Surrogate-model predictions

Ag2F(01-11) on an InGaN2(010) [wurtzite (10-10)] substrate was studied in ML-r²SCAN+rVV10 (remark: this method failed a lab check: work of separation), where its work of separation equals 1.54 J/m².
fcc Co(100) on a GaAs(110) substrate was studied in ML-r²SCAN+rVV10 (remark: this method failed a lab check: work of separation), where its work of separation equals 2.44 J/m².
Within ML-r²SCAN+rVV10, Na(111) on a Cu2O(111) substrate (remark: this method failed a lab check: work of separation) is found to have a work of separation of 1.21 J/m².
SrPd5(10-10) on a Dy(0001) substrate was studied in ML-r²SCAN+rVV10, where its work of separation equals 4.21 J/m².
Within ML-r²SCAN+rVV10, YPt2(111) on a TaSb2(10-1) substrate is found to have a work of separation of 2.38 J/m².
Within ML-r²SCAN+rVV10, a film of AgMg(110) on RuB2(210) (remark: this method has passed no lab check, and failed one on pairs that react) is found to have a work of separation of 2.58 J/m².
Within ML-r²SCAN+rVV10, KMgF3(100) on a Ba3TiS5(001) substrate is found to have a work of separation of 0.61 J/m².
HoRh(110) on an Ag(100) substrate was studied in ML-r²SCAN+rVV10, where its work of separation equals 2.38 J/m².
Within ML-r²SCAN+rVV10, ZnO(11-20) on a KMgH3(110) substrate is found to have a work of separation of 1.35 J/m².
I4/m Nb5Se4(100) on P-3m1 PtTe2(0001) was studied in ML-r²SCAN+rVV10, where its work of separation equals 0.29 J/m².
Within ML-r²SCAN+rVV10, Pt2Si(100) on a Bi(01-15) substrate is found to have a work of separation of 1.39 J/m².
Within ML-r²SCAN+rVV10, Cu15Si4(100) on a MnAl(001) substrate is found to have a work of separation of 3.5 J/m².
CoGa(110) on a Cu2CdSiS4(010) substrate was studied in ML-r²SCAN+rVV10 (remark: this method failed a lab check: work of separation), where its work of separation equals 1.04 J/m².
YPt3(100) on a K3P(0001) substrate was studied in ML-r²SCAN+rVV10 (remark: this method failed a lab check: work of separation), where its work of separation equals 1.05 J/m².
a film of W(110) on TiSi(210) was studied in ML-r²SCAN+rVV10 (remark: this method has passed no lab check, and failed one on pairs that react), where its work of separation equals 4.19 J/m².
Hf3Ge2(100) on an Y2BiO2(101) substrate was studied in ML-r²SCAN+rVV10, where its work of separation equals 2.66 J/m².